crystal & symmetry & system & method & remark & result \\
\hline
NbTa3O10 & P-4m2 & (001) surface, from the bulk band edges & ML-r²SCAN+rVV10 & - & ionization energy 8.1 eV \\
Fd-3m ZnGa2O4(110) on R-3m KTbS2(10-14), fit 2 & - & - & ML-r²SCAN+rVV10 & this method failed a lab check & separation work 1.0 J/m² \\